1. SnCu2SrSe4 (I-42m): ML-r2SCAN m* of holes parallel to the (001) plane 0.74 mₑ
2. Al4Si3O12 (I4122): ML-r2SCAN m* of holes parallel to the (001) plane 6.4 mₑ
3. GaYO3 (R-3c): ML-r2SCAN m* of holes parallel to the (001) plane 2.11 mₑ
4. Ac2FeIrO6 (R-3): ML-r2SCAN+U m* of holes parallel to the (001) plane 2.23 mₑ